ML-r2SCAN gives Ga2InMg15Rh18 (#71) a resistivity ρ at 300 K of 5.1 μΩ cm.

ML-r2SCAN predicts that Ag3La (#221) has a resistivity ρ at 300 K of 22.2 μΩ cm.

ML-r2SCAN predicts that CoGeMg (#62) has a resistivity ρ at 300 K of 36.5 μΩ cm.

ML-r2SCAN gives Al7TeTi4 (#24) a resistivity ρ at 300 K of 35.5 μΩ cm.

ML-r2SCAN predicts that Cu2Ge (Pnma) has a resistivity ρ at 300 K of 14.4 μΩ cm.

ML-r2SCAN predicts that Ga5Ru4Ti (#129) has a resistivity ρ at 300 K of 24.6 μΩ cm.

ML-r2SCAN gives B6HfLaTi (#183) a resistivity ρ at 300 K of 12.9 μΩ cm.

ML-PBEsol with spin–orbit coupling predicts that C2Ni3Sn (#227) has a resistivity ρ at 300 K of 40.7 μΩ cm.

ML-PBEsol gives BaFe2Si2 (I4/mmm) a resistivity ρ at 300 K of 62 μΩ cm.

ML-r2SCAN gives GeLa (#63) a resistivity ρ at 300 K of 61 μΩ cm.

ML-r2SCAN predicts that Al9Ga3Ge8Ni4Sc12 (#189) has a resistivity ρ at 300 K of 47 μΩ cm.

ML-PBEsol gives C4NNbTi4 (#12) a resistivity ρ at 300 K of 16.5 μΩ cm.